Surrogate-model predictions

theta-Al$_2$O$_3$, Ca$_{\mathrm{Al}}$-Sn$_{\mathrm{Al}}$ pair
functional: ML-predicted HSE06
E$_b$ (positive means attraction) for neutral pair from neutral constituents: 4.97 eV

baddeleyite-type HfO$_2$, Mn$_{\mathrm{Hf}}$-N$_{\mathrm{O}}$ pair
functional: ML-predicted HSE06
E$_b$ (positive means attraction) for neutral pair from neutral constituents: 1.18 eV

4H-SiC (P63mc), Mg on Si's site next to Si on C's site
functional: ML-HSE06
E$_b$ (positive means attraction) for (Mg$_{\mathrm{Si}}$-Si$_{\mathrm{C}}$)′′ formed from Mg$_{\mathrm{Si}}$′′ + Si$_{\mathrm{C}}^{×}$: -0.3 eV